The ML-estimated lattice constant c of rhombohedral SrZr₄(PO₄)₆ (R3̄) lies near 16.43 Å.